Estimates, from a fitted model

For each compound: ML-estimated coefficient of thermal expansion [10⁻⁶/K]; ML-estimated bulk modulus B [GPa]; ML-estimated atomic volume Ω [Å³]; ML-estimated Debye temperature [K]; ML-estimated shear modulus μ [GPa]
CPt = 9 230 11.67 320 80
MnRh2 = 10 180 13.99 390 90
NbTl3Se4 = 21 24 30.1 120 8
In0.8Sn0.2 = 28 42 26.4 110 6.6
cubic AgIn5O8 (Fd-3m) = 8.0 160 13.40 360 49
CsTi2O = 16 46 22.5 250 26
AgZn2ErS4 = 9 67 21.1 260 25
CsAuF4 = 29 18 20.1 140 7.5
Pr3CrO6 = 10 150 14.07 420 66
TmOSi = 9 120 16.44 420 72
Y14GaSiC18 = 10 120 15.18 470 65
Sm3BO6 = 9 150 13.43 400 59
SrFePO5 = 9 100 12.39 470 46
CaCe2N = 12 43 26.3 210 22
Ba2GdTaO6 = 6.9 150 15.35 390 72
KSrBr3 = 34 18 35.3 160 9